crystal	space group	system	method	remark	result
BiGa$_7$Mg$_4$N$_{16}$Si$_4$(102)	I-4, #82	-	ML-r2SCAN	-	surface energy 1.73 J/m²
Hf$_2$O$_3$Se	Pbcn, #60	Se$_{\mathrm{O}}$ defect	ML-DD-RSH-CAM	further charges may be stable	transition level above valence band (0/-1) 3.18 eV
Ti-Nb compound TiNb	P4/mmm, #123	(100)-oriented surface	ML-r2SCAN	-	work function 3.56 eV
amorphous zirconia covered by bismuth, interfacial oxygen 4.5 nm⁻²	-	-	ML-r2SCAN	a learned potential made the glass; this method failed a lab check	effective work function 4.76 eV
BaAl$_2$Si$_2$ (barium aluminum silicide)	Pnma, #62	(101)-oriented surface	ML-RPBE	-	adsorption energy of C by RPBE 2.72 eV
B$_3$La$_5$Pt$_2$Rh$_{15}$	Pm-3m, #221	-	ML-r2SCAN	-	bulk modulus 177 GPa
B$_2$OS$_2$	P2$_1$/c, #14	V$_{\mathrm{S}}$ defect	ML-r2SCAN with HSE06 band edges	further charges may be stable	transition level above valence band (+1/0) 1.13 eV
CuO (copper oxide)	P6$_3$mc, #186	interstitial copper (Cu$_{\mathrm{i}}$) diffusion, ion charge: 2, path: the easiest	ML-r2SCAN on a learned potential's paths	-	migration barrier 0.19 eV